# Approximate values from a learned model for real and hypothetical materials

- CaSiN2 in I-42d, no. 122: ML-HSE06 estimated band gap with SOC 5.1 eV
- N17H16O in P21: ML-HSE06 estimated band gap with SOC 3.5 eV
- MgCd2Br6 in C2/m, no. 12: ML-r²SCAN+rVV10 estimated band gap with SOC 3.5 eV
- RbCuInF6 in P42nm, no. 102: ML-HSE06 estimated band gap with SOC 4.4 eV
- Sr3Mg5Al5Ir2Pd3 in P4/nmm, no. 129: ML-r2SCAN estimated band gap with SOC 0.0 eV
- Tl3B3Se10S14 in C2/c, no. 15: ML-HSE06 estimated band gap with SOC 2.4 eV
- BaSrAgIn in Amm2: ML-r2SCAN estimated band gap with SOC 0.0 eV
- Ga3AsTe3 in Cm: ML-r²SCAN+rVV10 estimated band gap with SOC 0.1 eV